Surrogate-model predictions.

[ML-HSE06] magnesium manganese bromide (MgMn5Br12) (#12): estimated band gap = 4.30 eV
[ML-HSE06] Ac3 Bi6 Pr6 Rb9 Sb2 Se24 (#12) (remark: 4f levels left out): estimated band gap = 1.44 eV
[ML-HSE06] Cs7TaAl7H21O27 (C2/m): estimated band gap = 5.96 eV
[ML-HSE06] calcium lutetium hafnium selenide (CaLu2HfSe6) (#63): estimated band gap = 1.88 eV
[ML-HSE06] barium osmium oxide (Ba3Os2O7) (#139): estimated band gap = 0.00 eV
[ML-HSE06] ScZnSn intermetallic (#194): estimated band gap = 0.00 eV
[ML-HSE06] Ge1 Te4 Y5 (#87): estimated band gap = 0.00 eV
[ML-HSE06] C13H10IVO2 (#2): estimated band gap = 2.95 eV
[ML-HSE06] Tl2ScGaCl6 (R-3): estimated band gap = 3.56 eV
[ML-HSEsol] Cu2 Ge1 O2 (#96): estimated band gap = 2.08 eV
[ML-HSE06] F2 N1 Na1 O4 S2 (#14): estimated band gap = 7.85 eV
[ML-DD-r2SCANH with spin-orbit coupling] Ni3 O14 Ti1 V3 Y1 (#26): estimated band gap = 3.84 eV
[ML-HSE06] Zn3Ga2Sb4 (C2/c): estimated band gap = 0.10 eV
[ML-HSEsol] SiSnH4Br (Pbca): estimated band gap = 3.50 eV
[ML-HSE06] magnesium calcium rhodium nitride (MgCaRh2N2) (#115): estimated band gap = 0.00 eV
[ML-HSE06] strontium cerium selenide (SrCe2Se3) (#164): estimated band gap = 0.00 eV
[ML-HSE06] Li2 O8 Os1 Pr2 Y1 (#14) (remark: 4f levels left out): estimated band gap = 2.55 eV
[ML-HSEsol] Ca13 Ge14 P1 Sb27 Zn1 (#1): estimated band gap = 0.45 eV
[ML-HSE06] Sc7Cu3Sb2PdSe10 (P3m1): estimated band gap = 0.44 eV
[ML-HSE06] Al15 As1 O48 W8 (#149): estimated band gap = 2.93 eV
[ML-HSE06] Bi1 O8 Sb1 V2 (#5): estimated band gap = 3.59 eV
[ML-HSE06] magnesium gallium tin nitride (MgGa2SnN4) (#7): estimated band gap = 2.59 eV
[ML-HSE06] K2[B(OH)3](C2O4) (#62): estimated band gap = 5.89 eV
[ML-HSE06] Cr1 Cs11 S5 Te1 (#8): estimated band gap = 1.14 eV
[ML-HSE06] LaYTc2O10 (P-4m2): estimated band gap = 3.10 eV
[ML-HSE06] ScC4O4·4H2O (#15): estimated band gap = 4.96 eV
[ML-HSE06] Al5 As9 Si2 Zn2 (#21): estimated band gap = 1.80 eV
[ML-evGW0] silver mercury tin selenide (Ag2HgSnSe4) (#70): estimated band gap = 0.51 eV
[ML-HSE06] potassium lanthanum selenide (KLaSe4) (#125): estimated band gap = 1.51 eV
[ML-HSE06] Ge1 Ra2 (#88): estimated band gap = 0.20 eV
[ML-HSE06] yttrium lithium tin telluride (YLiSnTe3) (#63): estimated band gap = 1.24 eV
[ML-HSE06] Rb2SiO2(OH)2·5H2O (#4): estimated band gap = 6.44 eV